1. TaNbSi2N6 [P3m1]: ML-QSGW estimated band gap 2.55 eV
2. AsBr₃H₁₂O₇ [P2₁, no. 4]: ML-DFT-HSE06 estimated band gap 4.68 eV